# Values estimated by a neural network for possibly hypothetical materials

Crystal & Symmetry & Case & Method & Result \\
\hline
Zr(0001) on ZnAl2O4(001) (spinel structure) & - & - & ML-r2SCAN+rVV10 with HSE06 band edges & electron injection barrier 1.58 eV \\
K5RbH10Pd3(100) & I4/mmm & from the bulk band edges & ML-DFT-r2SCAN & E_vac − E_VBM 3.40 eV \\
ScTaC2 & R-3m & - & ML-DFT-PBEsol & K0 246 GPa \\
antimony(III) oxyfluoride & R-3m & - & ML-r2SCAN+rVV10 & shear modulus μ 17.1 GPa \\